Rough figures, taken from calculations and perturbed at random

Crystal, Space group, Case, Functional, Remark, Result
monoclinic ZrO₂, -, Ca–Sc defect pair (Ca_Zr–Sc_Zr), approximate DFT-HSE06, the host may rearrange around Ca_Zr–Sc_Zr(-1); the host may rearrange around Ca_Zr(0), complex binding energy for Ca_Zr× + Sc_Zr′ ⇌ (Ca_Zr-Sc_Zr)′ (energy cost of separating the pair) 0.57 eV
4H-SiC, -, Al–Mg defect pair (Al_Si–Mg_Si), approximate DFT-HSE06, -, complex binding energy for E_F = E_v + E_g/2 (energy cost of separating the pair) -0.98 eV
α-GaN, -, Li–Mn defect pair (Li_Ga–Mn_Ga), approximate DFT-HSE06, -, "complex binding energy for p-type limit, E_F = E_v (energy cost of separating the pair) 0.85 eV"
o-HfO₂, Pca2₁, Ti–Y defect pair (Ti_Hf–Y_Hf), approximate DFT-HSE06, -, complex binding energy for neutral defects (energy cost of separating the pair) 0.73 eV
β-Ga2O3, C2/m, In on Ga's site next to S on O's site, approximate DFT-HSE06, -, complex binding energy for In_Ga× + S_O× ⇌ (In_Ga-S_O)× (energy cost of separating the pair) -0.35 eV